Properties predicted by machine learning (not calculations)

## tetragonal Hf₄Sc₄CuNi₃Pt₄ (P-4m2, no. 115)
ML-r²SCAN results
plasma frequency ωp: 4.48 eV

## Si/Si₀.₅Ge₀.₄₀₆₂₅Sn₀.₀₉₃₇₅ heterojunction, pseudomorphic on Si₀.₄₀₆₂₅Ge₀.₅₉₃₇₅(001)
ML-HSE06+SOC results
remark: this method failed a lab check
valence band offset of Si with respect to Si₀.₅Ge₀.₄₀₆₂₅Sn₀.₀₉₃₇₅: -0.44 eV

## rhombohedral La₆WO₁₂ (R-3, no. 148), neutral vacant oxygen site (Va_O), under oxygen-rich conditions
ML-r²SCAN results
E_f: 6.01 eV

## CaMg₂Bi₂(01-11) covered by Ca₃SiO(100), coincidence cell 3
ML-r2SCAN+rVV10 with HSE06 band edges results
valence band offset of Ca₃SiO with respect to CaMg₂Bi₂: 0.34 eV